Machine-learning estimates, not calculations

Si (Fd-3m), Al migration by the interstitial mechanism, diamond-cubic, charge +3 by ML-predicted DFT-r2SCAN -> migration barrier 0.99 eV
2H-molybdenum(IV) sulfide, complex formed by a F substitutional on S and a Li substitutional on Mo by estimated DFT-HSE06 -> pairing energy (F_S[0] + Li_Mo[2-] ⇌ (F_S-Li_Mo)[2-], > 0 is attractive) 2.23 eV
3C-silicon carbide, complex formed by a Se substitutional on C and a vacancy on the Si sublattice by ML-predicted DFT-HSE06 -> pairing energy (Se_C[2+] + V_Si[-] + e⁻ ⇌ (Se_C-V_Si)[0], > 0 is attractive) 4.28 eV
rutile GeO2 (P42/mnm), N on O's site next to P on Ge's site by ML-estimated DFT-HSE06 (remark: shallow levels aren't counted) -> (4+/+) level's depth below the conduction band minimum 3.5 eV
cubic diamond (carbon), complex formed by a substitutional Mg impurity and an interstitial Fe atom by estimated DFT-HSE06 (remark: shallow levels aren't counted) -> acceptor ionization energy (0/-) 3.44 eV
alpha-Al2O3 (R-3c), Se on O's site next to Se on O's site by ML-predicted DFT-HSE06 -> pairing energy (Se_O[0] + Se_O[+] ⇌ (Se_O-Se_O)[+], > 0 is attractive) 0.84 eV
hexagonal lanthanum(III) oxide (P3̄m1), complex formed by a Sn substitutional on La and an interstitial K atom by ML-predicted DFT-HSE06 -> pairing energy (neutral pair from neutral constituents, > 0 is attractive) 2.69 eV
tetragonal strontium titanium oxide (I4/mcm), complex formed by a Si substitutional on Sr and a vacancy on the Sr sublattice by ML-estimated DFT-HSE06 -> pairing energy (Si_Sr[2+] + V_Sr[0] ⇌ (Si_Sr-V_Sr)[2+], > 0 is attractive) 0.37 eV
monoclinic zirconium oxide, complex formed by a Ge substitutional on Zr and a W substitutional on Zr by ML-predicted DFT-HSE06 -> pairing energy (Fermi level at the host's own trapped hole's level, > 0 is attractive) 0.06 eV
ordered crystalline IGZO, migration of the I interstitial, 3+ charge state by surrogate DFT-r2SCAN -> migration barrier 1.39 eV
cubic magnesia (MgO) (Fm3̄m), complex formed by a Nb substitutional on Mg and an interstitial Be atom by ML-predicted DFT-HSE06 (remark: shallow levels aren't counted) -> acceptor ionization energy (0/-) 6.34 eV
wurtzite gallium(III) nitride, migration of the S interstitial, 2- charge state by ML-predicted DFT-HSE06 -> migration barrier 1.34 eV
quartz (silicon dioxide) (P3₂21), complex formed by a F substitutional on O and an Y substitutional on Si by ML-estimated DFT-HSE06 -> pairing energy (F_O[+] + Y_Si[0] ⇌ (F_O-Y_Si)[+], > 0 is attractive) 1.88 eV
polar orthorhombic hafnium dioxide (Pca2₁), complex formed by an As substitutional on O and a Mg substitutional on Hf by surrogate DFT-HSE06 (remark: shallow levels aren't counted) -> (3+/+) level relative to the valence band maximum 2.29 eV
2H-aluminum nitride, complex formed by a Ca substitutional on Al and a Cl substitutional on N by ML-DFT-HSE06 -> pairing energy (EF at midgap, > 0 is attractive) 1.46 eV
zinc-blende ZnSe (F-43m), Nb on Zn's site next to Ti on Zn's site by ML-DFT-HSE06 -> pairing energy (Nb_Zn[0] + Ti_Zn[0] ⇌ (Nb_Zn-Ti_Zn)[0], > 0 is attractive) 0.22 eV
anatase (titania), complex formed by a Li substitutional on Ti and an interstitial H atom by surrogate DFT-HSE06 -> pairing energy (Li_Ti[0] + Hᵢ[+] ⇌ (Li_Ti-Hᵢ)[+], > 0 is attractive) 0.46 eV
wurtzite ZnO (P63mc), C on O's site next to interstitial K by surrogate DFT-HSE06 (remark: shallow levels aren't counted) -> donor ionization energy (+/0) 1.07 eV
CuAu-I ordered GaInAs₂ (P4̄m2), complex formed by a Be substitutional on Ga and a Zn substitutional on Ga, an ordered alloy by ML-estimated DFT-HSE06 -> pairing energy (Be_Ga[-] + Zn_Ga[-] ⇌ (Be_Ga-Zn_Ga)[2-], > 0 is attractive) -0.29 eV
bixbyite yttrium(III) oxide, migration of the Co interstitial, 2+ charge state by ML-estimated DFT-r2SCAN -> migration barrier 1.15 eV
zinc-blende cadmium telluride, migration of the Ti interstitial, 4+ charge state by ML-predicted DFT-r2SCAN -> migration barrier 1.36 eV
hexagonal boron nitride, complex formed by a Li substitutional on B and an O substitutional on N by surrogate DFT-HSE06 -> pairing energy (Li_B[0] + O_N[+] ⇌ (Li_B-O_N)[+], > 0 is attractive) 2.4 eV
bixbyite In2O3 (Ia-3), La on In's site next to interstitial F by estimated DFT-HSE06 (remark: shallow levels aren't counted) -> acceptor ionization energy (0/-) 0.99 eV
zircon-type ZrSiO₄, complex formed by a Fe substitutional on Zr and an Y substitutional on Zr by surrogate DFT-HSE06 -> pairing energy (neutral pair from neutral constituents, > 0 is attractive) 0.87 eV